Surrogate-model predictions (not calculations).

tetragonal ordered AgIn0.5Ga0.5S2 (I-42m, #121) by ML-DFT-r2SCAN -> ion-clamped dielectric constant 6.45
rhombohedral Cs3TlV (R3c, #161) by ML-DFT-r2SCAN -> ion-clamped dielectric constant 7.95
monoclinic O15Sn4Ti4 (P2_1, #4) by ML-DFT-HSE06 -> ion-clamped dielectric constant 5.20
LiZn2AlSe4 (I-42m) by ML-DFT-r2SCAN -> ε_elec from r2SCAN 5.45
triclinic Ca2Ta2In2P4O16(OH)2·4H2O (P-1, #2) by ML-DFT-HSE06 -> ion-clamped dielectric constant 2.89
rhombohedral CsBrO3 (caesium bromate) (R3m, #160) by ML-DFT-r2SCAN -> ion-clamped dielectric constant 2.74
triclinic AsBrO4Te (P-1, #2) by ML-DFT-r2SCAN -> ε_elec from r2SCAN 4.03
monoclinic Li2Rb2S4Zr (C2/m, #12) by ML-DFT-HSE06 -> ion-clamped dielectric constant 4.57
orthorhombic AgBr2I3Si4 (C222_1, #20) by ML-HSEsol -> ion-clamped dielectric constant 5.13
monoclinic GeIrSe (P2_1, #4) by ML-DFT-r2SCAN -> ε_elec from r2SCAN 17.0
Tl4Zr4O11 (P1) by ML-DFT-HSE06 -> ion-clamped dielectric constant 5.39
monoclinic CaCrF5 (C2/c, #15) by ML-r²SCAN+U and HSE06 -> ion-clamped dielectric constant 2.12
monoclinic Cl6MnPt (C2/c, #15) by ML-DFT-r2SCAN -> ε_elec from r2SCAN 4.41
rhombohedral As3KO12Sn2 (R-3, #148) by ML-DFT-HSE06 -> ion-clamped dielectric constant 2.84
β-NaFeO2-type lithium gallium disulfide by ML-DFT-r2SCAN -> ε_elec from r2SCAN 4.52
monoclinic Fe2Rb3Se9Sn4 (Cm, #8) by ML-DFT-HSE06 -> ion-clamped dielectric constant 7.08
Ca2Ag3AsO6 (C2/m) by ML-DFT-r2SCAN -> ε_elec from r2SCAN 4.83
triclinic BaK3Sb4YZr (P1, #1) by ML-DFT-r2SCAN -> ion-clamped dielectric constant 7.34
orthorhombic ordered In0.2Ga0.8Sb (Imm2, #44) by ML-DFT-r2SCAN -> ε_elec from r2SCAN 15.6
monoclinic MoO10Sb2Y2 (C2/c, #15) by ML-r²SCAN and r²SCAN+rVV10 -> ion-clamped dielectric constant 4.66
orthorhombic CaCl4CuNa (Pnma, #62) by ML-DFT-HSE06 -> ion-clamped dielectric constant 2.74
triclinic K2Cu2Si4O11·2H2O (P-1, #2) by ML-DFT-HSE06 -> ion-clamped dielectric constant 2.47
KAlGe3O8 (P-1) by ML-DFT-HSE06 -> ion-clamped dielectric constant 2.58
monoclinic CrCsNaO4 (P2_1/c, #14) by ML-DFT-HSE06 -> ion-clamped dielectric constant 2.62
monoclinic B4F2Gd4O11 (C2/c, #15) by ML-DFT-r2SCAN -> ion-clamped dielectric constant 3.45
ZnHfF6 (Fm-3m) by ML-r²SCAN and r²SCAN+rVV10 -> ion-clamped dielectric constant 2.08
monoclinic gadolinium orthosilicate by ML-r²SCAN and HSE06 -> ion-clamped dielectric constant 3.50
monoclinic AgBr4Fr2NaO16 (Cm, #8) by ML-DFT-r2SCAN -> ε_elec from r2SCAN 2.72
monoclinic Dy3O21Sc3V5 (P2_1, #4) by ML-HSE06, on the structure from r²SCAN+U -> ion-clamped dielectric constant 4.26
monoclinic FeNbO4 (ferric niobate) (C2/c, #15) by ML-DFT-r2SCAN -> ion-clamped dielectric constant 6.30
monoclinic BaHI3O9 (P2_1/c, #14) by ML-r²SCAN and HSE06 -> ion-clamped dielectric constant 3.50
orthorhombic Hf7O15Pb (Pmn2_1, #31) by ML-DFT-HSE06 -> ion-clamped dielectric constant 4.53